Approximate values: calculated results with some random noise added.

Note that the approximate r2SCAN+rVV10 work of separation without relaxation for 1L tungsten disulfide contacted by tantalum diselenide is 0.39 J m-2.
The predicted electron barrier height shift for As_Si at the a-Co0.50Si0.50/Si contact (plane 3, site 1, 4 Si neighbours, sample 2), using approximate r2SCAN (VASP, relaxed), is -0.6 eV.
For a lanthanum tantalate (001) [P21/c]/sodium magnesium fluoride (001) [Pnma] stack, the approximate r2SCAN+rVV10 W_sep is 1.0 J m-2.
With approximate DFT-HSE06, the (2+/1+) CTL above the VBM for the (H_i + Ti_Al) complex in alpha-Al2O3 (R-3c, rhombohedral) is about 3.9 eV.
Modelling the (P_Si + F_O) complex in Si2N2O (Cmc21, orthorhombic) (remark: some electrons of F_O–P_Si(-4) may be the host's own; F_O–P_Si(-4) may not be converged) with approximate DFT-HSE06, one finds that the metastable (3-/4-) CTL above the VBM is about 5.47 eV.
The pair binding energy for Al_Ge⁰ + P_Ge¹⁺ -> (Al_Ge-P_Ge)¹⁺ (energy released on pairing) for the (P_Ge + Al_Ge) complex in α-quartz GeO2 (P3121, trigonal), according to approximate DFT-r2SCAN, is 0.2 eV.
Modelling yttrium oxyfluoride (0001) [R-3m]/zinc sulfide (0001)A [P63mc] [4H polytype] with approximate r2SCAN+rVV10 with HSE06 band edges, one finds that the barrier height for holes going from YOF to ZnS is -0.40 eV.
The pair binding energy for C_O⁰ + Na_i¹⁺ -> (C_O-Na_i)¹⁺ (energy released on pairing) that approximate DFT-r2SCAN assigns to the (Na_i + C_O) complex in alpha-quartz SiO2 (P3221, trigonal) (remark: C_O–Na_i(+1) is lower with its parts further apart) is about -0.07 eV.
The approximate r2SCAN+rVV10 with HSE06 band edges functional places the p-type Schottky barrier height for 1L molybdenum ditelluride contacted by platinum(110) (remark: this method failed a lab check: a barrier's change between two contacts, against spectra) at 0.9 eV.
The table lists the approximate DFT-HSE06 pair binding energy for EF = Ev + Eg/2 (energy released on pairing) for the (Mg_In + Cd_In) complex in InP as -0.24 eV.
The approximate PBE0 number for the pair binding energy for F_O¹⁺ + Vac_O²⁺ -> (F_O-Vac_O)³⁺ (energy released on pairing) of the (Vac_O + F_O) complex in beta-Ga2O3 is about -0.8 eV.
In approximate DFT-HSE06, the metastable (2-/3-) CTL above the VBM associated with the (Zn_Al + Ga_Al) complex in alpha-Al2O3 (remark: some electrons of Ga_Al–Zn_Al(-3) may be the host's own) is 7.85 eV.
We consider the (H_i + Nb_Ti) complex in rutile TiO2 (P42/mnm, tetragonal) (remark: sensitive to the host's soft mode), for which the approximate DFT-r2SCAN pair binding energy for Nb_Ti¹⁺ + H_i¹⁺ -> (Nb_Ti-H_i)²⁺ (energy released on pairing) is -0.1 eV.
In this work, the pair binding energy for Vac_O⁰ + H_i¹⁻ -> (Vac_O-H_i)¹⁻ (energy released on pairing) for the (H_i + Vac_O) complex in sapphire (Al2O3) at the approximate PBE0 level is about 0.32 eV.
